Machine-learning estimates, not calculations

h-BN [P63/mmc], complex formed by Ge substituting for B and Re substituting for B | estimated HSE06 hybrid DFT (remark: shallow levels aren't counted) | double acceptor level (-1/-2) above Ev 5.35 eV
monoclinic HfO2 [P21/c], complex formed by Nb substituting for Hf and a Hf interstitial | ML-estimated HSE06 hybrid DFT (remark: shallow levels aren't counted) | triple acceptor level (-2/-3) above Ev 5.67 eV
4H-SiC, complex formed by Sn substituting for Si and N at an interstitial site | ML-HSE06 hybrid DFT (remark: shallow levels aren't counted) | acceptor level (0/-1) above Ev 1.88 eV
ordered Hf0.5Zr0.5O2 [Pc], complex formed by Ca substituting for Hf and Sr substituting for Zr, ordered alloy structure | ML-predicted HSE06 hybrid DFT (remark: shallow levels aren't counted) | donor level (+1/0) above Ev 0.65 eV
beta-Ga2O3, complex formed by N substituting for O and Sr substituting for Ga | ML-HSE06 hybrid DFT (remark: shallow levels aren't counted) | triple donor level (+3/+2) above Ev 1.23 eV
alpha-quartz SiO2 [P3221], interstitial Cr next to interstitial Na | estimated HSE06 hybrid DFT (remark: shallow levels aren't counted) | acceptor level (0/-1) above Ev 7.03 eV
θ-Al2O3 [C2/m], complex formed by Cd substituting for Al and Na at an interstitial site | surrogate HSE06 hybrid DFT (remark: shallow levels aren't counted) | donor level (+1/0) above Ev 0.46 eV
wurtzite GaN [P63mc], Sb on Ga's site next to interstitial Li | ML-HSE06 hybrid DFT (remark: shallow levels aren't counted) | transition level (+3/+1) above Ev 2.82 eV